These calculated values have been blurred a little, so none is exact.

For a system consisting of diffusion of the W_Pt-V_Pt complex in cubic platinum (Fm-3m, cubic, fcc), the approximate r2SCAN solute-vacancy binding energy (positive when binding is favorable) is about 0.06 eV.
Next is a crystalline Al3W gate on a-HfO2, with 4.5 O/nm² at the interface (remark: a learned potential made the glass), where approximate r2SCAN puts the work per unit area to separate the interface without relaxation at about 2.93 J m⁻².
The approximate HSE06 value of the transition level (+3/+1) above E_v for the Si-Hf pair (Si_N–Hf_Si) in beta-silicon nitride (P6_3/m, hexagonal) (remark: Hf_Si–Si_N(+3) may not be converged) is about 2.2 eV.
Density functional theory with approximate HSE06 puts the energy barrier for migration along [0 0 1] for Cu migration by the interstitial mechanism in TiO2 (P42/mnm, rutile, charge +2, unpaired electrons: 1) at 0.2 eV.
The barrier height for holes going from In2Se3-oct to Mo0.5W0.5Te2 for Mo0.5W0.5Te2 on In2Se3-oct (remark: unreliable, as it has next to no gap; this method failed a lab check: barrier for holes), according to approximate r²SCAN+rVV10 with HSE06 band edges, is about -1.7 eV.
Approximate r2SCAN predicts the migration barrier for 3D percolation for Ni migration by the interstitial mechanism in Sc2O3 (Ia-3, bixbyite, charge +2, unpaired electrons: 2) to be about 1.4 eV.
Note that the approximate r2SCAN transition level (-3/-4) above E_v for the Zr-Si pair (Zr_Al–Si_Al) in α-alumina (remark: some electrons of Si_Al–Zr_Al(-3) may be the host's own; some electrons of Si_Al–Zr_Al(-4) may be the host's own) is about 7.28 eV.
With exchange and correlation described by approximate PBE0, the double donor level (+2/+1) above E_v for the vacancy-Si pair (V_N–Si_N) in β-silicon nitride is 2.0 eV.
With approximate HSE06 + SOC, the barrier height for holes going from In0.125Al0.4375Ga0.4375Sb to In0.4375Ga0.5625As0.75Sb0.25 for In0.125Al0.4375Ga0.4375Sb/In0.4375Ga0.5625As0.75Sb0.25 on a (001) GaSb substrate is about 0.17 eV.
Note on the Y-Sr pair (Y_Zr–Sr_Zr) in monoclinic zirconia (P2_1/c, monoclinic): metastable triple acceptor level (-2/-3) below E_c with approximate HSE06 is about 4.33 eV.
We report the approximate HSE06 energy at the Ga site in bulk In0.5Ga0.5P relative to the main interface site for cadmium incorporated on aluminum, gallium or indium sites at the interface between In0.5Al0.5P and the In0.5Ga0.5P(001) substrate (1.55×10¹⁴ cm⁻²) as 0.01 eV.
Q: What is the approximate HSE06 energy of segregation from the silicon interior to the interface for Al in place of Ge or Si at the interface of Si0.75Ge0.25 on Si(001) (1.69×10¹⁴ per cm²) (remark: the alloy is an ordered stand-in)? A: -0.2 eV.
We report the approximate r2SCAN lowest calculated energy vs. the NN pair (charge -2, separation 4.49 Å) for Lu on Hf's site next to N on O's site in monoclinic HfO2 (P21/c) as -0.17 eV.
